Estimates for ideal, clean interfaces

- tetragonal SrS₂(112) on a β-ThCl₄(001) substrate: ML-predicted r2SCAN+rVV10 ideal work of separation 0.53 J/m2
- P63/mmc LaSeF(0001) on I4/mmm Ba2PbO4(112): ML-predicted r2SCAN+rVV10 ideal work of separation 1.67 J/m2